Estimates, from a fitted model

Fe4 Si12 Zr1 is characterized by a room-temperature ML-estimated thermal conductivity of 5.8 W/m·K.
Ag5 Cs1 O3 is characterized by a room-temperature ML-estimated thermal conductivity of 0.245 W/m·K.